Machine-learning estimates, not calculations

## P-6m2 WN(10-10) on R-3m NaScO2(10-11)
ML-estimated r2SCAN+rVV10 results
remark: this method failed a lab check: work of separation
work of interfacial separation: 0.5 J m⁻²

## LaNi2(111) grown on RbLaSe2(0001)
ML-estimated r2SCAN+rVV10 results
remark: this method failed a lab check: work of separation
work of interfacial separation: 0.46 J m⁻²

## RuAl(110) on Pt-ended PtCoO2(0001) (delafossite structure)
ML-estimated r2SCAN+rVV10 results
remark: this method has passed no lab check, and failed one on pairs that react
work of separation (WoS): 5.67 J m⁻²

## I41/amd Mo2N(001) on F-43m GaSb(100)
ML-estimated r2SCAN+rVV10 results
remark: this method failed a lab check: work of separation
work of interfacial separation: 2.19 J m⁻²